Output of a DFT surrogate for known or invented materials.

Calculations on W2Co3 (C2/m) with ML-rev-vdW-DF2 yield an estimated band-gap energy of 0.00 eV.
Calculations on PrFeC₆N₆ (P6₃/mmc, No. 194) with ML-r2SCAN meta-GGA (remark: 4f levels left out) yield an estimated band-gap energy of 0.58 eV.
With ML-r²SCAN+rVV10, we obtain for TlGe₃IF₇ (Cc, No. 9) an estimated band-gap energy of 2.71 eV.
Calculations on Bi₃Ag₈O₆ (P3̄, No. 147) with ML-r2SCAN meta-GGA yield an estimated band-gap energy of 0.00 eV.
With ML-r²SCAN+rVV10, we obtain for InBiBa₂Te₅ (Cmc2₁, No. 36) an estimated band-gap energy of 1.12 eV.
With ML-r2SCAN meta-GGA, we obtain for Ti₂Zn₆Fe₅SiNi₄ (P4/mmm, No. 123) an estimated band-gap energy of 0.00 eV.
With ML-r2SCAN meta-GGA, we obtain for Nd₆Al₂Rb₂O (R3̄m, No. 166) (remark: 4f levels left out) an estimated band-gap energy of 0.00 eV.
Calculations on Al₃RuGe₂ (Pbcn, No. 60) with ML-r2SCAN meta-GGA yield an estimated band-gap energy of 0.00 eV.